Machine-learning estimates, not calculations

ML-predicted HSE06 predicts that a defect pair of Cd incorporated on the Ga sublattice and Li incorporated on the Ga sublattice in beta-gallia in C2/m, No. 12 has a binding energy (positive if they attract) (Cd_Ga(-1) + Li_Ga(-1) → Cd_Ga–Li_Ga(-2)) of -0.1 eV.

ML-predicted HSE06 gives a defect pair of F incorporated on the O sublattice and Li incorporated on the Al sublattice in α-aluminium oxide a binding energy (positive if they attract) (between neutral defects) of 8.03 eV.

surrogate HSE06 gives a defect pair of Sb incorporated on the C sublattice and Sb incorporated on the C sublattice in 3C-carborundum a binding energy (positive if they attract) (between neutral defects) of -0.77 eV.

ML-predicted HSE06 predicts that a defect pair of W incorporated on the Hf sublattice and interstitial O in polar orthorhombic hafnium dioxide in Pca2_1, No. 29 has a binding energy (positive if they attract) (W_Hf(0) + O_i(-2) → W_Hf–O_i(-2)) of 0.17 eV.